Learned estimates of DFT results for known or invented materials (not simulated directly):

ML-DFT-r2SCAN predicts that zinc silicon arsenide in I-42d (remark: without LO-TO splitting) has an ω_max(Γ) of 403 cm^-1.
ML-DFT-r2SCAN predicts that Pt2OF2 in I41/amd (remark: without LO-TO splitting) has an ω_max(Γ) of 679 cm^-1.
ML-DFT-r2SCAN predicts that Mg2ZrTiO6 in Pmma (remark: without LO-TO splitting) has an ω_max(Γ) of 786 cm^-1.
ML-r2SCAN+rVV10 predicts that C6H8F5NS in P-1 (remark: without LO-TO splitting) has an ω_max(Γ) of 3068 cm^-1.
ML-DFT-r2SCAN predicts that Nb2Cu in Fd-3m (remark: without LO-TO splitting) has an ω_max(Γ) of 271 cm^-1.
ML-DFT-PBEsol predicts that LiGaTiGeO6 in Cm (remark: without LO-TO splitting) has an ω_max(Γ) of 784 cm^-1.
ML-DFT-r2SCAN gives Pb13Bi8Sn in P4mm (remark: without LO-TO splitting) an ω_max(Γ) of 126 cm^-1.
ML-DFT-r2SCAN predicts that Pr4Sb3Se in P2/c (remark: without LO-TO splitting) has an ω_max(Γ) of 166 cm^-1.
ML-r2SCAN+rVV10 predicts that silver thioantimonite in R-3 (remark: without LO-TO splitting) has an ω_max(Γ) of 286 cm^-1.
ML-DFT-r2SCAN predicts that Nb7Cr2Fe2B4 in P-1 (remark: without LO-TO splitting) has an ω_max(Γ) of 623 cm^-1.
ML-r2SCANh predicts that Sn2Al3F17 in C2 (remark: without LO-TO splitting) has an ω_max(Γ) of 754 cm^-1.
ML-DFT-r2SCAN predicts that LaSbS3 in P21/c (remark: without LO-TO splitting) has an ω_max(Γ) of 357 cm^-1.
ML-DFT-r2SCAN predicts that Gd3AsO7 in Pnma (remark: without LO-TO splitting) has an ω_max(Γ) of 774 cm^-1.
ML-DFT-r2SCAN predicts that MoBe15O16 in I-42m (remark: without LO-TO splitting) has an ω_max(Γ) of 970 cm^-1.
ML-r2SCAN+rVV10 gives Al2HgSiAs4 in I-42m (remark: without LO-TO splitting) an ω_max(Γ) of 413 cm^-1.
ML-HSE06+D3 predicts that SnZrS3 in Pnma (remark: without LO-TO splitting) has an ω_max(Γ) of 354 cm^-1.